Machine-learning estimates, not calculations

Q: What does ML-r²SCAN+rVV10 give for yttrium tetraboride (001) on Ba2OTe(001) (remark: this method failed a lab check: work of separation)?
A: The work of separation is 1.84 J/m².

Task: estimate the ML-r²SCAN+rVV10 result for calcium(100) on YCuS2(100) (remark: this method failed a lab check: work of separation).
Answer: work of separation 1.2 J/m²

Q: What does ML-r²SCAN+rVV10 give for yttrium monosilicide (111) on Zr3O(10-11)?
A: The work of separation is 2.37 J/m².

Q: What does ML-r²SCAN+rVV10 give for nickel monoaluminide (110) on a calcium titanate (100) substrate (remark: this method failed a lab check: a work of adhesion's change between two substrates)?
A: The work of separation is 1.25 J/m².